A fitted model's guesses (not calculations)

1. Ga2O3 (gallia) [R-3c], point defect Ni_Ga, in the growth regime where the defect forms most readily: ML-r²SCAN with HSE06 band edges (remark: further charges may be stable) defect formation energy at mid-gap 0.7 eV
2. FrAgPS3 [C2/m], point defect N_S, in the growth regime where the defect forms most readily: ML-r²SCAN+rVV10 with HSE06 band edges (remark: further charges may be stable) defect formation energy at mid-gap 2.2 eV
3. CuZn2AlTe4 [I-42m], point defect P_Te: an ML model of the study of a defect (r²SCAN, against HSE06's band edges, with one trapped carrier's self-interaction removed) (remark: further charges may be stable) formation energy of the defect with the Fermi level at mid-gap, under growth conditions that favour it 0.3 eV
4. TiPoO4 [Cmmm], V on Ti's site: an ML model of the study of a defect (r²SCAN, against HSE06's band edges) (remark: further charges may be stable) formation energy of the defect with the Fermi level at mid-gap, under growth conditions that favour it 0.0 eV
5. Bi3SbTe6 [P2_1/m], point defect H_i: an ML model of the study of a defect (r²SCAN+rVV10, against HSE06's band edges) (remark: further charges may be stable) formation energy of the defect with the Fermi level at mid-gap, under growth conditions that favour it 1.3 eV
6. Mg2Ti3O8 [P6_3mc], point defect Co_i: an ML model of the study of a defect (r²SCAN, against HSE06's band edges) (remark: further charges may be stable) formation energy of the defect with the Fermi level at mid-gap, under growth conditions that favour it -1.5 eV
7. HgP2 [P4_32_12], point defect As_P, in the growth regime where the defect forms most readily: ML-r²SCAN with HSE06 band edges (remark: further charges may be stable) defect formation energy at mid-gap 0.0 eV
8. KNaSe [Pnma], point defect K_Na, in the growth regime where the defect forms most readily: ML-r²SCAN+rVV10 with HSE06 band edges (remark: further charges may be stable) defect formation energy at mid-gap 0.3 eV
9. CoP2 (cobalt diphosphide) [C2/c], point defect Ge_P: an ML model of the study of a defect (r²SCAN, against HSE06's band edges) (remark: further charges may be stable) formation energy of the defect with the Fermi level at mid-gap, under growth conditions that favour it 0.8 eV
10. ZnGeO3 (zinc metagermanate) [R3c], point defect Sm_Zn, in the growth regime where the defect forms most readily: ML-r²SCAN with HSE06 band edges (remark: further charges may be stable) defect formation energy at mid-gap 0.4 eV
11. Bi2S6O21 [P-1], point defect Li_i, in the growth regime where the defect forms most readily: ML-r²SCAN+rVV10 with HSE06 band edges (remark: further charges may be stable) defect formation energy at mid-gap 0.7 eV
12. La2ZnTiO6 [P21/c], Al on Ti's site, in the growth that favours it most: ML-r²SCAN with HSE06 band edges (remark: further charges may be stable) defect formation energy at mid-gap -0.4 eV
13. La3YO6 [Ia-3], point defect C_O, in the growth regime where the defect forms most readily: ML-r²SCAN with HSE06 band edges (remark: further charges may be stable) defect formation energy at mid-gap 2.7 eV
14. ZrNb2O7 [C2/c], Nb vacancy, in the growth that favours it most: ML-r²SCAN with HSE06 band edges (remark: further charges may be stable) defect formation energy at mid-gap 5.7 eV
15. Ag2SO4 (silver(I) sulfate) [Fddd], point defect Cl_O, in the growth regime where the defect forms most readily: ML-r²SCAN with HSE06 band edges (remark: further charges may be stable) defect formation energy at mid-gap 2.2 eV
16. Ca2Al6Hg3Se2S12 [Pmc2_1], point defect Pb_S, in the growth regime where the defect forms most readily: ML-r²SCAN+rVV10 with HSE06 band edges (remark: further charges may be stable) defect formation energy at mid-gap 2.5 eV
17. Si2AsPCl2 [P2_1], point defect S_Cl: an ML model of the study of a defect (r²SCAN+rVV10, against HSE06's band edges, with one trapped carrier's self-interaction removed) (remark: further charges may be stable) formation energy of the defect with the Fermi level at mid-gap, under growth conditions that favour it 1.1 eV
18. hexagonal magnesium boronitride, point defect Li_Mg, in the growth regime where the defect forms most readily: ML-r²SCAN with HSE06 band edges (remark: further charges may be stable) defect formation energy at mid-gap 1.2 eV
19. Rb4Li8CuBS8 [P1], point defect V_Rb, in the growth regime where the defect forms most readily: ML-r²SCAN with HSE06 band edges (remark: further charges may be stable) defect formation energy at mid-gap -0.2 eV
20. Be2As2O7 [C2/c], point defect As_i, in the growth regime where the defect forms most readily: ML-r²SCAN with HSE06 band edges (remark: further charges may be stable) defect formation energy at mid-gap 4.3 eV
21. BeCl2 [Ibam], S on Cl's site, in the growth that favours it most: ML-r²SCAN+rVV10 with HSE06 band edges (remark: further charges may be stable) defect formation energy at mid-gap 1.2 eV
22. Mg2Si2AsP3 [C2], point defect V_Mg, in the growth regime where the defect forms most readily: ML-r²SCAN with HSE06 band edges (remark: further charges may be stable) defect formation energy at mid-gap 2.3 eV
23. schafarzikite-type MgSb2O4, point defect O_i, in the growth regime where the defect forms most readily: ML-r²SCAN with HSE06 band edges (remark: further charges may be stable) defect formation energy at mid-gap 1.9 eV
24. SbS2 [C2/m], point defect Sb_S: an ML model of the study of a defect (r²SCAN+rVV10, against HSE06's band edges) (remark: further charges may be stable) formation energy of the defect with the Fermi level at mid-gap, under growth conditions that favour it 1.4 eV
25. Ag4HgRe2O7 [Cc], point defect V_O, in the growth regime where the defect forms most readily: ML-r²SCAN with HSE06 band edges (remark: further charges may be stable) defect formation energy at mid-gap 1.7 eV
26. Ba2CaWO6 (barium calcium tungsten oxide) [R-3], point defect H_i, in the growth regime where the defect forms most readily: ML-r²SCAN with HSE06 band edges (remark: further charges may be stable) defect formation energy at mid-gap 0.3 eV
27. Na2AgPS4 [Pmn2_1], point defect La_Ag, in the growth regime where the defect forms most readily: ML-r²SCAN with HSE06 band edges (remark: further charges may be stable) defect formation energy at mid-gap 3.0 eV
28. InGa2Al2Sb5 [C2], point defect Si_Sb, in the growth regime where the defect forms most readily: ML-r²SCAN+rVV10 with HSE06 band edges (remark: further charges may be stable) defect formation energy at mid-gap 0.3 eV
29. AgGa3As2Te2 [P-4m2], Mg on Ag's site, in the growth that favours it most: ML-r²SCAN+rVV10 with HSE06 band edges (remark: further charges may be stable) defect formation energy at mid-gap 0.5 eV
30. CdTe (cadmium(II) telluride) [P6_422], point defect H_i, in the growth regime where the defect forms most readily: ML-r²SCAN+rVV10 with HSE06 band edges (remark: further charges may be stable) defect formation energy at mid-gap 1.5 eV
31. LiVO3 (lithium metavanadate) [R-3], point defect v_O, in the growth regime where the defect forms most readily: ML-r²SCAN with HSE06 band edges (remark: further charges may be stable) defect formation energy at mid-gap -0.1 eV